A fitted model's guesses (not calculations):

With ML-r2SCAN+rVV10, we obtain for TaSn$_{2}$S$_{6}$ (C2/m) a v$_{F}$,rms of 4.19 ×10⁵ m/s. With ML-DFT (r2SCAN), we obtain for Ni6RuPt5 (Immm) a v$_{F}$,rms of 3.67 ×10⁵ m/s.